A fitted model's guesses for materials that may not exist.

We ran ML-r2SCAN+rVV10 on the BaAlS3(112) surface (P1) and found that its surface energy is 0.5 J/m².

When the MnAl2Si(001) surface (P4_2/mnm) is calculated with ML-r²SCAN, the surface energy is 1.8 J/m².

When the (0001) surface of AgCdZnTe3 (P-3m1) is calculated with ML-r²SCAN, the surface energy is 0.1 J/m².

We ran ML-r²SCAN on the Ca2Sc4C4IBr2(11-1) surface (P1) and found that its surface energy is 0.5 J/m².